Surrogate-model predictions

At the ML-predicted HSE06 level, a single Sn atom replacing Ga next to one I atom in place of a host O atom in β-Ga2O3 shows a binding energy, neutral complex from neutral partners of -0.77 eV.